ML-r2SCAN predicts that LaMn2SiN [#63] (remark: without LO-TO splitting) has a highest Γ-point phonon frequency of 592 1/cm. ML-r2SCAN gives TlVTeO6 [#19] (remark: without LO-TO splitting) a highest Γ-point phonon frequency of 925 1/cm. ML-r2SCAN+rVV10 gives YPtAs [#8] (remark: without LO-TO splitting) a highest Γ-point phonon frequency of 217 1/cm. ML-r2SCAN+rVV10 gives Ba2RhSb [#225] (remark: without LO-TO splitting) a highest Γ-point phonon frequency of 134 1/cm. ML-r2SCAN gives Ba2CaPtO6 [#14] (remark: without LO-TO splitting) a highest Γ-point phonon frequency of 723 1/cm. ML-r2SCAN+rVV10 gives VH7C7OF3 [P-1] (remark: without LO-TO splitting) a highest Γ-point phonon frequency of 3118 1/cm. ML-HSE06 predicts that Ba4Mg2Ga3C9O15N9 [#1] (remark: without LO-TO splitting) has a highest Γ-point phonon frequency of 1847 1/cm. ML-r2SCANh gives Tm4TiGe3O14 [#227] (remark: without LO-TO splitting) a highest Γ-point phonon frequency of 815 1/cm. ML-r2SCAN+rVV10 predicts that K12IBr2Cl9 [#2] (remark: without LO-TO splitting) has a highest Γ-point phonon frequency of 188 1/cm. ML-r2SCAN+rVV10 predicts that CrO(AsO4) [#85] (remark: without LO-TO splitting) has a highest Γ-point phonon frequency of 1012 1/cm. ML-r2SCAN+U predicts that Na5Ti2WO12 [#4] (remark: without LO-TO splitting) has a highest Γ-point phonon frequency of 1000 1/cm. ML-r2SCAN+U gives AgH2CAsO6 [C2/m] (remark: without LO-TO splitting) a highest Γ-point phonon frequency of 3361 1/cm. ML-r2SCAN predicts that PuC3S8 [#1] (remark: without LO-TO splitting) has a highest Γ-point phonon frequency of 1195 1/cm. ML-r2SCAN+U predicts that Cu20Fe2O13 [C2] (remark: without LO-TO splitting) has a highest Γ-point phonon frequency of 722 1/cm. ML-r2SCAN+U gives Na3Co2F9 [#15] (remark: without LO-TO splitting) a highest Γ-point phonon frequency of 599 1/cm. ML-PBEsol+U predicts that YCuOSe [#129] (remark: without LO-TO splitting) has a highest Γ-point phonon frequency of 516 1/cm. ML-r2SCAN+rVV10 predicts that PbSO4 [#62] (remark: without LO-TO splitting) has a highest Γ-point phonon frequency of 1197 1/cm. ML-r2SCAN gives YSc2RuF8 [#65] (remark: without LO-TO splitting) a highest Γ-point phonon frequency of 543 1/cm. ML-r2SCAN predicts that Mg2Nb2O7 [#12] (remark: without LO-TO splitting) has a highest Γ-point phonon frequency of 936 1/cm. ML-r2SCAN gives Ca3PtAu3 [#12] (remark: without LO-TO splitting) a highest Γ-point phonon frequency of 199 1/cm. ML-r2SCAN+U gives Ba2NiTa2O8 [#15] (remark: without LO-TO splitting) a highest Γ-point phonon frequency of 848 1/cm. ML-r2SCAN gives LaYbS3 [#62] (remark: without LO-TO splitting) a highest Γ-point phonon frequency of 311 1/cm. ML-r2SCAN gives ScBiO3 [R-3] (remark: without LO-TO splitting) a highest Γ-point phonon frequency of 630 1/cm. ML-r2SCAN predicts that MgPd [#63] (remark: without LO-TO splitting) has a highest Γ-point phonon frequency of 273 1/cm. ML-r2SCAN predicts that YTaO4 [#36] (remark: without LO-TO splitting) has a highest Γ-point phonon frequency of 855 1/cm. ML-r2SCAN gives K4ZnAs2 [R-3m] (remark: without LO-TO splitting) a highest Γ-point phonon frequency of 326 1/cm. ML-r2SCAN predicts that BaB2Se4 [#87] (remark: without LO-TO splitting) has a highest Γ-point phonon frequency of 706 1/cm. ML-r2SCAN+rVV10 predicts that Cs2PuO2Cl4 [#12] (remark: without LO-TO splitting) has a highest Γ-point phonon frequency of 991 1/cm. ML-r2SCAN gives YInWO6 [#163] (remark: without LO-TO splitting) a highest Γ-point phonon frequency of 795 1/cm. ML-r2SCAN+rVV10 predicts that Rb3AuS2 [R-3c] (remark: without LO-TO splitting) has a highest Γ-point phonon frequency of 345 1/cm. ML-r2SCAN predicts that Ca2Ti15SnN17 [#164] (remark: without LO-TO splitting) has a highest Γ-point phonon frequency of 659 1/cm. ML-r2SCAN gives InAl2N3 [#36] (remark: without LO-TO splitting) a highest Γ-point phonon frequency of 738 1/cm.